## 1L-MoS2–a-SiO1.22N0.52 interface
ML-r2SCAN with hybrid band edges results
remark: a learned potential made the glass; this method failed a lab check
conduction-edge offset (Si1O1.22N0.52 minus MoS2): 2.70 eV

## Os(0001)/1L-SnS2 junction
ML-r2SCAN+rVV10 results
work of separation without relaxation: 5.95 J/m²

## Zr2PS2 homobilayer
ML-r2SCAN+rVV10 results
remark: this method failed a lab check
energy per unit area required to separate the layers: 0.327 J/m²

## AlP/In0.6875Ga0.3125As0.1875P0.8125 interface on GaAs(001)
ML-HSE06 + spin-orbit coupling results
remark: this method failed a lab check
hole barrier from AlP into In0.6875Ga0.3125As0.1875P0.8125: -0.63 eV